| Crystal | Symmetry | Functional | Reflectance dip wavelength [nm] |
|---|---|---|---|
| LaRhAg2 | #139 | ML-r2SCAN | 521 |
| La3CoNi2Sn7Pd2 | #194 | ML-r2SCAN | 453 |
| MgNi2Ag | #123 | ML-r2SCAN | 456 |
| Sc10ZnIn3Rh10 | C2 | ML-r2SCAN | 459 |
| Y6Ga2Te3Se | #12 | ML-r2SCAN+rVV10 | 489 |
| LaCuTe3Se | #129 | ML-r2SCAN+rVV10 | 462 |
| Sb5Cu | #2 | ML-r2SCAN | 550 |
| LaRhAl4 | Pmma | ML-r2SCAN | 454 |
| BaSrCu2B2N2 | P4/nmm | ML-r2SCAN | 477 |
| La7NdAl16Zn7Co8Cu | P4/mmm | ML-r2SCAN | 540 |
| ScMg2Cu3 | #123 | ML-r2SCAN | 471 |
| Ag6GaSb | #123 | ML-r2SCAN | 457 |